Surrogate-model predictions

estimated r2SCAN+rVV10 gives R3m MoS2(0001) on P4/nmm LaOBr(001) an ideal work of separation of 0.24 J/m².
estimated r2SCAN+rVV10 predicts that F-43m BeTe(110) on R-3 CaSnO3(10-14) has an ideal work of separation of 1.31 J/m².
estimated r2SCAN+rVV10 gives an YB<sub>6</sub> (111)/SiO<sub>2</sub> (101) (P4<sub>1</sub>2<sub>1</sub>2) stack (remark: this method failed a lab check: work of separation) an ideal work of separation of 2.2 J/m².
estimated r2SCAN+rVV10 gives a Ni<sub>3</sub>P (100)/Li<sub>2</sub>Se (110) stack (remark: this method failed a lab check: work of separation) an ideal work of separation of 1.15 J/m².
estimated r2SCAN+rVV10 predicts that a Pd<sub>2</sub>Ge (11-21)/Hf<sub>2</sub>Te (001) stack has an ideal work of separation of 1.84 J/m².
estimated r2SCAN+rVV10 predicts that a BiTi<sub>8</sub>O<sub>7</sub> (010)/Ru<sub>5</sub>Si<sub>3</sub> (110) stack has an ideal work of separation of 2.96 J/m².
estimated r2SCAN+rVV10 predicts that Ga (010) deposited on C49-type TiSi<sub>2</sub> (111) (remark: this method has passed no lab check, and failed one on pairs that react) has an ideal work of separation of 1.79 J/m².
estimated r2SCAN+rVV10 predicts that a Ba<sub>2</sub>TiSi<sub>2</sub>O<sub>8</sub> (110)/ZnSiN<sub>2</sub> (100) stack has an ideal work of separation of 1.58 J/m².
estimated r2SCAN+rVV10 gives a Pd<sub>2</sub>Si (10-10)/Y<sub>4</sub>C<sub>5</sub> (100) stack an ideal work of separation of 2.05 J/m².
estimated r2SCAN+rVV10 predicts that a NaBr (100)/MgSe (100) stack has an ideal work of separation of 0.23 J/m².
estimated r2SCAN+rVV10 predicts that a TaSe<sub>3</sub> (001)/Ba<sub>2</sub>BiSbO<sub>6</sub> (10-14) stack (remark: this method failed a lab check: work of separation) has an ideal work of separation of 0.5 J/m².
estimated r2SCAN+rVV10 gives a Mo<sub>2</sub>N (101)/NiAs (10-10) stack an ideal work of separation of 3.67 J/m².